Machine-learning estimates for known or invented materials (not simulated directly)

Be2Si2SbAs3 (space group C2) by ML-r²SCAN, quasi-harmonic to first order -> mean linear thermal expansion at 300 K by r2SCAN 5.5 10⁻⁶/K